Surrogate-model predictions for known or invented materials (not calculations).

ML-r2SCAN+rVV10 run on Fd-3m YNi2(111) on P63/mmc Zr(0001) (remark: this method failed a lab check) finished: work of separation = 3.3 J/m²
ML-r2SCAN with HSE06's shift run on a-TaSiOxNy (Ta:Si = 77:23, O:N = 56:44) (remark: a learned potential made the glass; this method failed a lab check) finished: predicted Tauc gap = 3.4 eV
ML-r2SCAN+rVV10 run on a-Mo₀.₁₅W₀.₁₂C₀.₅₁H₀.₂₂ (density 2.224 g/cm³) (remark: a learned potential made the glass) finished: Young's modulus = 226 GPa
ML-r²SCAN run on iridium gallium germanide Ir₄GaGe₄ [P4̄c2] finished: predicted band gap = 0.0 eV
ML-RPBE run on Cs2Ba [P63/mmc], (0001) surface finished: adsorption energy of Cl by RPBE = -2.3 eV
ML-r²SCAN run on (101̄) SrCaNd₂Ga₂O₈ surface [C2/c] finished: surface energy = 1.2 J/m²
ML-DD-RSH-CAM run on BaAg₂MgV₂O₈ [P3̄], Si incorporated on the vanadium sublattice (Si_V) (remark: further charges may be stable) finished: transition level above valence band (0/-1) = 1.6 eV
ML-HSE06 with spin-orbit coupling where it matters, over all directions run on strontium copper chromium sulfide SrCuCrS₃ [P2₁/m], carriers: electrons finished: mean electron mass = 1.7 electron masses